ML-r²SCAN+rVV10 predicts that melt-quenched amorphous indium-selenium-sulfur (24 at.% In, 43 at.% Se and 33 at.% S) (remark: a learned potential made the glass) has a density ρ of 4.4 g/cm^3.